{"compound": "F3 Li1 Ni1", "space_group": "P-1", "method": "ML-r²SCAN+U and HSE06", "electronic permittivity": 2.19}
{"compound": "Ce1 K1 O12 P4", "space_group": "P21/c", "method": "ML-r²SCAN+U and PBEsol+U", "electronic permittivity": 2.73}
{"compound": "Cs1 Hg1 Sc1 Se3", "space_group": "Cmcm", "method": "ML-HSE06", "electronic permittivity": 6.05}
{"compound": "Ba2 O4", "space_group": "Cmcm", "method": "ML-r2SCAN", "electronic permittivity by r2SCAN": 3.34}